Estimated by a model fitted to DFT

Within estimated r²SCAN+rVV10, Lu2Ti2O7(110) (Fd-3m) on CdS(110) (F-43m) is found to have a work of separation per unit area of 0.5 J/m^2.
Within estimated r²SCAN+rVV10, Tl(0001) deposited on zinc blende-structured SiC(110) (remark: this method failed its lab check) is found to have an interface separation energy of 1.2 J/m^2.
NiSi(111) (Pnma) on Ca2Ge(011) (Pnma) was studied in estimated r²SCAN+rVV10 (remark: this method failed a lab check: work of separation), where its work of separation per unit area equals 2.1 J/m^2.
Within estimated r²SCAN+rVV10, R-3m Bi(01-12) on P42/mnm MgTa2O6(100) (remark: this method failed a lab check: work of separation) is found to have a work of separation per unit area of 0.3 J/m^2.
Within estimated r²SCAN+rVV10, Pd2B(010) (Pnnm) on HfGeO4(001) (I4_1/a) (remark: this method failed a lab check: work of separation) is found to have a work of separation per unit area of 0.9 J/m^2.
Within estimated r²SCAN+rVV10, Cu(111) deposited on NbC(001) (remark: this method has passed no lab check, and failed one on pairs that react) is found to have an interface separation energy of 2.4 J/m^2.
P4/nmm ZrSiS(001) on Fm-3m K2PdCl6(111) was studied in estimated r²SCAN+rVV10 (remark: this method failed a lab check: work of separation), where its work of separation per unit area equals 0.3 J/m^2.
IrO2(110) (P4_2/mnm) on Nb2AlC(0001) (P6_3/mmc) was studied in estimated r²SCAN+rVV10, where its work of separation per unit area equals 5.1 J/m^2.
Within estimated r²SCAN+rVV10, Nb3Pt(100) (Pm-3n) on Cu3NbSe4(100) (P-43m) (remark: this method failed a lab check: work of separation) is found to have a work of separation per unit area of 2 J/m^2.
Fm-3m Cu(110) on Pm-3m ZrIr3(100) was studied in estimated r²SCAN+rVV10, where its work of separation per unit area equals 4 J/m^2.
Within estimated r²SCAN+rVV10, V2GaC(0001) (P6_3/mmc) on DyNiSb(110) (F-43m) (remark: this method failed a lab check: work of separation) is found to have a work of separation per unit area of 3.2 J/m^2.